Estimated by a model fitted to DFT

Crystal; Method; Remark; Work of separation [J/m²]
Pm-3m TiIr3(111) deposited on P6422 TaSi2(10-11); ML-estimated r²SCAN+rVV10; -; 4.49
I4/mmm MoSi2(001) on P6/mmm TaB2(10-12); ML-estimated r²SCAN+rVV10; -; 3.91
P63/mcm Mn5Ge3(10-10) on Pna21 BeSiN2(010); ML-estimated r²SCAN+rVV10; this method failed a lab check: work of separation; 1.83
I4/mmm SrGa4(112) on R-3m CaGa2As2(11-20); ML-estimated r²SCAN+rVV10; this method failed a lab check: work of separation; 1.23
P-3m1 HfTe2(0001) deposited on Pm-3m NbRh3(111); ML-estimated r²SCAN+rVV10; -; 1.52
P63/mmc Ti(10-10) deposited on I41/amd NbBO4(110); ML-estimated r²SCAN+rVV10; this method failed a lab check: work of separation; 3.68
P4/mmm TiAl(001) on P4/mmm FePt(100); ML-estimated r²SCAN+rVV10; -; 5.54
I4/mcm Nb5Si3(101) deposited on P4/mmm TiAl(101); ML-estimated r²SCAN+rVV10; -; 3.74